Estimates for ideal, clean interfaces

| formula | theory | remark | work of separation [J/m²] |
|---|---|---|---|
| scheelite-structured PbWO4(001) with a Tl(0001) overlayer | estimated r²SCAN+rVV10 | this method failed a lab check: a work of adhesion's change between two substrates | 0.51 |
| B2 PrMg(100)/rhombohedral Bi2Te2Se(0001) | estimated r²SCAN+rVV10 | this method failed a lab check: work of separation | 1.9 |
| NaCl-type LaBi(100)/cubic RuSi(100) | estimated r²SCAN+rVV10 | this method failed a lab check: work of separation | 2.23 |
| P63/mmc Hf(10-11) on P42/mnm SnO2(101) | estimated r²SCAN+rVV10 | this method failed a lab check: work of separation | 6.1 |
| bcc Nb(100)/cubic BaSnO3(110) | estimated r²SCAN+rVV10 | this method failed a lab check: work of separation | 3.26 |
| P63/mmc Be(0001) on R-3m Ba2NF(01-12) | estimated r²SCAN+rVV10 | this method failed a lab check: work of separation | 0.84 |
| tetragonal NbPd3(001)/cubic AlAs(110) | estimated r²SCAN+rVV10 | this method failed a lab check: work of separation | 2.57 |
| orthorhombic AuSn4(001)/hexagonal VP(10-10) | estimated r²SCAN+rVV10 | - | 1.25 |